compound, symmetry, system, theory, remark, result
Ge0.7Sc0.3O1.35N0.34 in contact with GaN, -, -, ML-r²SCAN with hybrid band edges, a learned potential made the glass; this method failed a lab check, conduction band discontinuity (insulator relative to the semiconductor) 1.13 eV
interface between CuAu(101) and MgWO4(010), -, -, ML-r²SCAN+rVV10 with HSE06 band edges, -, n-type Schottky barrier height 1.23 eV
"I41/a SrWO4(112) on P41212 TeO2(110), fit 2", -, -, ML-r²SCAN+rVV10 with HSE06 band edges, -, E_v(film) - E_v(substrate) -1.43 eV
Ca2PdO4, "Pbam, orthorhombic", -, ML-r2SCAN, -, estimated electronic band gap 1.09 eV
"non-crystalline boron-nitrogen (42 at.% B and 58 at.% N, 3.029 g/cm3)", -, -, ML-r²SCAN+rVV10, a learned potential made the glass, ΔE_form -0.98 eV per atom
non-crystalline Si22.5Sc9.1Al6.5O48.9N13, -, -, an ML model of a learned potential, -, density 2.84 g/cm3
YMgGaGe2, P3m1, -, ML-r2SCAN, -, plasma energy ħω_p 1.72 eV
"ScB2/Si(110) interface, with segregated Pt", -, -, ML-r²SCAN with HSE06 band edges, this method failed a lab check, n-type Schottky barrier height 0.59 eV
"LiF(100) [Fm-3m]/Ca2SnO4(010) [Pbam] interface, lattice match 2", -, -, ML-r²SCAN+rVV10 with HSE06 band edges, -, E_v(film) - E_v(substrate) -2.91 eV
SmRhSn, "P-62m, hexagonal", (11-21)-oriented surface, ML-r2SCAN, -, surface formation energy 1.15 J m-2
RbAcS2, "Fd-3m, cubic", (110)-oriented surface, ML-r²SCAN+rVV10, -, valence band maximum below the vacuum level 4.31 eV
Y15Ni17SnRh6, I4/mmm, -, ML-r2SCAN, -, shear modulus 39.0 GPa